# Estimates from a network trained on simulations for known or invented materials

Q: What does ML-r2SCAN meta-GGA give for KSrB$_3$O$_6$ [C222$_1$, orthorhombic] (at T = 300 K)?
A: The κ$_L$ along c is 0.97 W m⁻¹ K⁻¹.

Q: What does ML-r2SCAN meta-GGA give for MgCdSi$_2$P$_4$ [I-4, tetragonal] (at T = 300 K)?
A: The κ$_L$ along c is 13.0 W m⁻¹ K⁻¹.

Task: estimate the ML-r2SCAN+rVV10 result for AgAl$_5$Se$_8$ [C2, monoclinic] (at T = 300 K).
Answer: κ$_L$ along c 1.93 W m⁻¹ K⁻¹

Q: What does ML-r2SCAN+rVV10 give for Sr$_4$Ca$_2$Sb$_3$I$_3$ [R-3m, rhombohedral] (at T = 300 K)?
A: The κ$_L$ along c is 0.80 W m⁻¹ K⁻¹.

Task: estimate the ML-r2SCAN meta-GGA result for MgAl$_2$S$_4$ [I-4, tetragonal] (at T = 300 K).
Answer: κ$_L$ along c 13.9 W m⁻¹ K⁻¹

Q: What does ML-r2SCAN meta-GGA give for Sn$_3$Se$_2$ [Aem2, orthorhombic] (at T = 300 K)?
A: The κ$_L$ along c is 0.68 W m⁻¹ K⁻¹.

Q: What does ML-r2SCAN meta-GGA give for TlCd(NO$_2$)$_3$ [Pna2$_1$, orthorhombic] (at T = 300 K)?
A: The κ$_L$ along c is 0.79 W m⁻¹ K⁻¹.

Q: What does ML-r2SCAN meta-GGA give for GdY$_3$V$_4$O$_{16}$ [C222, orthorhombic] (at T = 300 K)?
A: The κ$_L$ along c is 6.9 W m⁻¹ K⁻¹.

Q: What does ML-r2SCAN meta-GGA give for BiCuO$_3$ [Pnma, orthorhombic] (at T = 300 K)?
A: The κ$_L$ along c is 3.43 W m⁻¹ K⁻¹.

Task: estimate the ML-r2SCAN+rVV10 result for Ge$_6$Te$_9$RhAuS$_5$ [P-1, triclinic] (at T = 300 K).
Answer: κ$_L$ along c 0.51 W m⁻¹ K⁻¹

Task: estimate the ML-r2SCAN meta-GGA result for AgYMgWO6 [I4/m] (at 300 K).
Answer: κ$_L$ along c 2.15 W m⁻¹ K⁻¹

Task: estimate the ML-r2SCAN+rVV10 result for In$_2$TeSe$_2$ [C2/m, monoclinic] (at T = 300 K).
Answer: κ$_L$ along c 0.92 W m⁻¹ K⁻¹

Task: estimate the ML-r2SCAN meta-GGA result for Sr$_3$BiAlO$_6$ [P2$_1$/c, monoclinic] (at T = 300 K).
Answer: κ$_L$ along c 3.39 W m⁻¹ K⁻¹

Q: What does ML-r2SCAN meta-GGA give for Tb2Cu(CrO4)2(TeO3)2 [P-1] (at 300 K)?
A: The κ$_L$ along c is 2.72 W m⁻¹ K⁻¹.

Q: What does ML-r2SCAN meta-GGA give for Li7ZnB4H4O12 [Pnma, no. 62] (at 300 K)?
A: The κ$_L$ along c is 2.35 W m⁻¹ K⁻¹.

Task: estimate the ML-r2SCAN meta-GGA result for GdY3As4O16 [C222] (at 300 K).
Answer: κ$_L$ along c 7.1 W m⁻¹ K⁻¹

Task: estimate the ML-r2SCAN+U result for Mn$_2$TaO$_3$(PO$_4$) [P4bm, tetragonal] (at T = 300 K).
Answer: κ$_L$ along c 2.01 W m⁻¹ K⁻¹

Task: estimate the ML-r2SCAN+rVV10 result for Sr(H$_2$AsO$_2$)$_2$ [C2/c, monoclinic] (at T = 300 K).
Answer: κ$_L$ along c 1.93 W m⁻¹ K⁻¹

Task: estimate the ML-r2SCAN meta-GGA result for Dy$_3$PaS$_2$O$_5$ [P6$_3$/mmc, hexagonal] (at T = 300 K).
Answer: κ$_L$ along c 5.9 W m⁻¹ K⁻¹

Q: What does ML-r2SCAN meta-GGA give for Na4ScAsO6 [C2] (at 300 K)?
A: The κ$_L$ along c is 4.5 W m⁻¹ K⁻¹.

Task: estimate the ML-r2SCAN+rVV10 result for HfClSe$_3$ [C2/m, monoclinic] (at T = 300 K).
Answer: κ$_L$ along c 1.42 W m⁻¹ K⁻¹

Task: estimate the ML-r2SCAN meta-GGA result for RaAl2As2 [Pmm2] (at 300 K).
Answer: κ$_L$ along c 3.26 W m⁻¹ K⁻¹

Q: What does ML-r2SCAN+rVV10 give for Y$_5$Ge$_3$Te$_3$P$_{10}$ [I4$_1$/acd, tetragonal] (at T = 300 K)?
A: The κ$_L$ along c is 1.55 W m⁻¹ K⁻¹.

Task: estimate the ML-r2SCAN meta-GGA result for RaIn$_2$Si$_5$PbO$_{15}$ [Pmm2, orthorhombic] (at T = 300 K).
Answer: κ$_L$ along c 1.56 W m⁻¹ K⁻¹